## SiZr7Mo16O64 (C2/m)
ML-DFT-HSE06 results
predicted bandgap energy: 4.5 eV

## PuO2(SeO3) (P21/m), (100) surface plane
ML-r2SCAN+rVV10 results
ionization potential: 7.4 eV

## Mg8SeS7 (P21)
ML-DFT-HSE06 results
predicted bandgap energy: 4.4 eV

## Y2TiZnNi3B6 (P-3m1)
ML-DFT-r2SCAN results
formation enthalpy: -0.6 eV per atom

## (110)-oriented Ra4Sn3O10 surface (I4/mmm), from the bulk band edges
ML-DFT-HSE06 results
ionization potential: 6.8 eV

## Te3P4Se3 (P213)
ML-r2SCAN+rVV10 results
remark: without LO-TO splitting
ω_max(Γ): 420 cm^-1

## Ti3Au/Ga2AsSb (001) contact
ML-DFT-r2SCAN results
γ_int: 0.1 J m⁻²

## cubic PbTiO3 (100) contacted by CsCl-type TiTc (100)
ML-r2SCAN+rVV10 with HSE06 band edges results
remark: this method failed a lab check
Ec − EF at the interface: 0.3 eV

## amorphous Zr0.47Ba0.36Pb0.17O1.47
ML-r2SCAN+rVV10 results
remark: a learned potential made the glass
dens.: 5.8 g/cm³

## Ca2ZrTiSi2O10 (P-1), substitutional Y impurity at the Ca site (YCa)
ML-r2SCAN with HSE06 band edges results
remark: further charges may be stable
ε(0/+1) − Ev: 3.9 eV

## bilayer HfTeSe4
ML-r2SCAN+rVV10 results
remark: this method failed a lab check
interfacial work of separation: 0.28 J m⁻²

## 1L-MoSi2N4 in contact with NbC (100)
ML-r2SCAN+rVV10 results
work of separation without relaxation: 0.5 J m⁻²

## amorphous SiTaAlOxNy (Si:Ta:Al = 58:38:4, O:N = 88:12)
ML-DFT-HSE06 results
remark: a learned potential made the glass
predicted band gap including tail states: 3.9 eV

## (100)-oriented ZrTaPd4 surface (Cmmm)
ML-DFT-PBEsol results
WF: 4.7 eV

## Cs2MnBr4 (cesium tetrabromomanganate(II)) (P4/mmm), (111) surface plane, from the bulk band edges
ML-DFT-HSE06 results
ionization potential: 6.6 eV

## Sc3AlC4 (Cm)
ML-DFT-HSE06 results
predicted bandgap energy: 0.0 eV

## MoUS4 (Pbcn)
ML-r2SCAN+U and HSE06 results
static dielectric constant ε0: 19

## OsO2 (osmium dioxide) (R-3)
ML-DFT-r2SCAN results
unscreened plasma frequency: 1.4 eV

## Mo3Pd4 (R-3)
ML-DFT-PBEsol results
ρ(300 K): 89 μΩ cm

## TaNi3 on GaN(0001)
ML-r2SCAN with HSE06 band edges results
remark: this method failed a lab check
Ec − EF at the interface: 0.9 eV

## SrNb3Pb3O11 (P-1)
ML-DFT-HSE06 results
predicted bandgap energy: 0.0 eV

## O8H10K2N2Zn (C2/c)
ML-r2SCAN+rVV10 results
electron effective mass m*: 5 m_0

## GeSn3 (Cmce), interchange of one Ge atom and one Sn atom, charge: 0
ML-DFT-r2SCAN results
defect formation energy E_form of a closely spaced antisite pair: 0.1 eV

## (100)-oriented CsThPd4Si2P2 surface (P4/mmm)
ML-DFT-r2SCAN results
WF: 3.7 eV

## Sr(001) on LaOCl(001) (matlockite structure)
ML-r2SCAN+rVV10 results
remark: this method failed a lab check
ideal work of separation (W_sep): 0.4 J m⁻²

## amorphous Si0.77Al0.19Ti0.04O1.905
an ML model of a learned potential results
dens.: 2.2 g/cm³

## amorphous Al0.47Si0.44Y0.09O1.72
ML-r2SCAN+rVV10 results
remark: a learned potential made the glass
Young's modulus: 97 GPa

## amorphous Si44Li31P25 oxide
ML-r2SCAN+rVV10 results
remark: a learned potential made the glass
Young's modulus: 57 GPa

## amorphous Ge39Sb13S48
ML-r2SCAN with HSE06's shift results
remark: a learned potential made the glass; this method failed a lab check
predicted Tauc gap energy ET: 0.9 eV

## Fm-3m SrS(100) on P-3m1 HfS2(0001)
ML-r2SCAN+rVV10 with HSE06 band edges results
band offset VBM(SrS) − VBM(HfS2): 1.2 eV

## SiO2/HfO2 (amorphous, oxide dipole layer with Ti/Dy = 75/25)
ML-DFT-r2SCAN results
remark: a learned potential made the glass; this method failed a lab check; the HfO2 is largely crystalline
Vth change: -0.12 V

## BaSrLaWO6 (P1)
ML-r2SCAN+U, with HSE06's ε∞ results
static dielectric constant ε0: 29